Cd0.3125Mg0.6875S/AlAs0.1875P0.8125 on AlAs0.75P0.25(001)
functional: ML-HSE06 + SOC
remark: this method failed a lab check
conduction-band edge of AlAs0.1875P0.8125 above that of Cd0.3125Mg0.6875S: -0.14 eV

ZnCdSe (Zn fraction 0.1875)/In0.1875Al0.75Ga0.0625As0.875Sb0.125 heterojunction, coherently strained to (001)-oriented InP
functional: ML-HSE06 + SOC
remark: this method failed a lab check
conduction-band edge of In0.1875Al0.75Ga0.0625As0.875Sb0.125 above that of Zn0.1875Cd0.8125Se: 0.90 eV

GaAs/Zn0.875Mg0.125S on AlAs0.875P0.125(001)
functional: ML-HSE06 + SOC
remark: this method failed a lab check
conduction-band edge of Zn0.875Mg0.125S above that of GaAs: 0.18 eV

In0.9375Al0.0625As0.6875Sb0.3125/InAlSb (In fraction 0.1875) heterojunction, coherently strained to (110)-oriented GaSb
functional: ML-HSE06 + SOC
remark: this method failed a lab check
conduction-band edge of In0.1875Al0.8125Sb above that of In0.9375Al0.0625As0.6875Sb0.3125: 1.13 eV

Hg0.5625Cd0.4375S/Al0.3125Ga0.6875P on AlP(001)
functional: ML-HSE06 + SOC
remark: this method failed a lab check
conduction-band edge of Al0.3125Ga0.6875P above that of Hg0.5625Cd0.4375S: 1.23 eV

InAs/Al0.875Ga0.125As0.8125P0.1875 on In0.75Al0.25As(001)
functional: ML-HSE06 + SOC
remark: this method failed a lab check
conduction-band edge of Al0.875Ga0.125As0.8125P0.1875 above that of InAs: 0.74 eV

Al0.5Ga0.5As0.6875Sb0.3125/Ge heterojunction, coherently strained to (001)-oriented GaAs
functional: ML-HSE06 + SOC
remark: this method failed a lab check
conduction-band edge of Ge above that of Al0.5Ga0.5As0.6875Sb0.3125: -0.23 eV

GaAsSb (Sb fraction 0.6875)/In0.375Al0.625As0.9375P0.0625 heterojunction, coherently strained to (001)-oriented InAs
functional: ML-HSE06 + SOC
remark: this method failed a lab check
conduction-band edge of In0.375Al0.625As0.9375P0.0625 above that of GaAs0.3125Sb0.6875: 0.21 eV

CdTe/HgCdTe (Hg fraction 0.4375) heterojunction, coherently strained to (110)-oriented AlP
functional: ML-HSE06 + SOC
remark: this method failed a lab check
conduction-band edge of Hg0.4375Cd0.5625Te above that of CdTe: -0.24 eV

InGaAs (In fraction 0.5)/In0.5625Al0.4375As0.3125P0.6875 heterojunction, coherently strained to (110)-oriented GaAs0.25P0.75
functional: ML-HSE06 + SOC
remark: this method failed a lab check
conduction-band edge of In0.5625Al0.4375As0.3125P0.6875 above that of In0.5Ga0.5As: 0.22 eV

Cd0.5Mg0.5Te/Al0.8125Ga0.1875Sb on Zn0.5625Cd0.4375Te(001)
functional: ML-HSE06 + SOC
remark: this method failed a lab check
conduction-band edge of Al0.8125Ga0.1875Sb above that of Cd0.5Mg0.5Te: 0.05 eV

Zn0.5625Cd0.4375Se/In0.5Al0.3125Ga0.1875As on GaAs(001)
functional: ML-HSE06 + SOC
remark: this method failed a lab check
conduction-band edge of In0.5Al0.3125Ga0.1875As above that of Zn0.5625Cd0.4375Se: 0.20 eV

AlP/Al0.3125Ga0.6875As0.1875P0.8125 heterojunction, coherently strained to (001)-oriented GaP
functional: ML-HSE06 + SOC
remark: this method failed a lab check
conduction-band edge of Al0.3125Ga0.6875As0.1875P0.8125 above that of AlP: 0.43 eV

InGaAs (In fraction 0.0625)/AlGaP (Al fraction 0.5) heterojunction, coherently strained to (001)-oriented Al0.75Ga0.25As
functional: ML-HSE06 + SOC
remark: this method failed a lab check
conduction-band edge of Al0.5Ga0.5P above that of In0.0625Ga0.9375As: -0.01 eV

In0.3125Ga0.6875As0.4375P0.125Sb0.4375/ZnMgTe (Zn fraction 0.875) heterojunction, coherently strained to (110)-oriented GaSb
functional: ML-HSE06 + SOC
remark: this method failed a lab check
conduction-band edge of Zn0.875Mg0.125Te above that of In0.3125Ga0.6875As0.4375P0.125Sb0.4375: 1.28 eV

In0.625Al0.375As0.9375Sb0.0625/Al0.875Ga0.125As0.875Sb0.125 heterojunction, coherently strained to (001)-oriented GaSb
functional: ML-HSE06 + SOC
remark: this method failed a lab check
conduction-band edge of Al0.875Ga0.125As0.875Sb0.125 above that of In0.625Al0.375As0.9375Sb0.0625: 0.41 eV

In0.5625Al0.4375As0.75Sb0.25/InAsP (P fraction 0.5625) heterojunction, coherently strained to (001)-oriented GaSb
functional: ML-HSE06 + SOC
remark: this method failed a lab check
conduction-band edge of InAs0.4375P0.5625 above that of In0.5625Al0.4375As0.75Sb0.25: -0.34 eV

GaAsSb (Sb fraction 0.9375)/InAlP (In fraction 0.8125) heterojunction, coherently strained to (001)-oriented GaSb
functional: ML-HSE06 + SOC
remark: this method failed a lab check
conduction-band edge of In0.8125Al0.1875P above that of GaAs0.0625Sb0.9375: -0.14 eV

GaSb/In0.0625Ga0.9375As0.125Sb0.875 heterojunction, coherently strained to (001)-oriented InAs
functional: ML-HSE06 + SOC
remark: this method failed a lab check
conduction-band edge of In0.0625Ga0.9375As0.125Sb0.875 above that of GaSb: -0.20 eV

In0.25Ga0.75As0.75Sb0.25/InGaP (In fraction 0.75) heterojunction, coherently strained to (001)-oriented InP
functional: ML-HSE06 + SOC
remark: this method failed a lab check
conduction-band edge of In0.75Ga0.25P above that of In0.25Ga0.75As0.75Sb0.25: 0.20 eV

AlGaAs (Al fraction 0.125)/ZnTe heterojunction, coherently strained to (001)-oriented GaAs
functional: ML-HSE06 + SOC
remark: this method failed a lab check
conduction-band edge of ZnTe above that of Al0.125Ga0.875As: 0.55 eV

In0.8125Al0.1875As0.5625P0.4375/Cd0.375Mg0.625S0.4375Se0.5625 heterojunction, coherently strained to (001)-oriented InP
functional: ML-HSE06 + SOC
remark: this method failed a lab check
conduction-band edge of Cd0.375Mg0.625S0.4375Se0.5625 above that of In0.8125Al0.1875As0.5625P0.4375: 0.31 eV

In0.5625Al0.4375As0.875Sb0.125/AlGaSb (Al fraction 0.6875) heterojunction, coherently strained to (001)-oriented In0.375Ga0.625Sb
functional: ML-HSE06 + SOC
remark: this method failed a lab check
conduction-band edge of Al0.6875Ga0.3125Sb above that of In0.5625Al0.4375As0.875Sb0.125: 0.90 eV

InP/InGaAs (In fraction 0.5625) heterojunction, coherently strained to (001)-oriented InAs0.125P0.875
functional: ML-HSE06 + SOC
remark: this method failed a lab check
conduction-band edge of In0.5625Ga0.4375As above that of InP: -0.34 eV

AlGaAs (Al fraction 0.4375)/SiGe (Ge fraction 0.53125) heterojunction, coherently strained to (001)-oriented Si
functional: ML-HSE06 + SOC
remark: this method failed a lab check
conduction-band edge of Si0.46875Ge0.53125 above that of Al0.4375Ga0.5625As: -0.22 eV

InAsP (P fraction 0.1875)/HgZnTe (Hg fraction 0.0625) heterojunction, coherently strained to (001)-oriented InP
functional: ML-HSE06 + SOC
remark: this method failed a lab check
conduction-band edge of Hg0.0625Zn0.9375Te above that of InAs0.8125P0.1875: 1.38 eV

In0.8125Ga0.1875As/GaAs on In0.625Ga0.375As(001)
functional: ML-HSE06 + SOC
remark: this method failed a lab check
conduction-band edge of GaAs above that of In0.8125Ga0.1875As: 0.32 eV

In0.3125Ga0.6875As/In0.5Al0.5As on Zn0.125Cd0.875Se(001)
functional: ML-HSE06 + SOC
remark: this method failed a lab check
conduction-band edge of In0.5Al0.5As above that of In0.3125Ga0.6875As: 0.51 eV

CdSe0.875Te0.125/In0.25Al0.3125Ga0.4375Sb on CdTe(001)
functional: ML-HSE06 + SOC
remark: this method failed a lab check
conduction-band edge of In0.25Al0.3125Ga0.4375Sb above that of CdSe0.875Te0.125: 0.54 eV

GaSb/Hg0.3125Cd0.6875S0.375Se0.625 heterojunction, coherently strained to (110)-oriented GaAs
functional: ML-HSE06 + SOC
remark: this method failed a lab check
conduction-band edge of Hg0.3125Cd0.6875S0.375Se0.625 above that of GaSb: -0.67 eV

InGaSb (In fraction 0.3125)/AlAsSb (Sb fraction 0.625) heterojunction, coherently strained to (001)-oriented GaSb
functional: ML-HSE06 + SOC
remark: this method failed a lab check
conduction-band edge of AlAs0.375Sb0.625 above that of In0.3125Ga0.6875Sb: 0.31 eV

Cd0.1875Mg0.8125S0.3125Se0.6875/GaAs0.8125P0.1875 on GaAs(001)
functional: ML-HSE06 + SOC
remark: this method failed a lab check
conduction-band edge of GaAs0.8125P0.1875 above that of Cd0.1875Mg0.8125S0.3125Se0.6875: -0.09 eV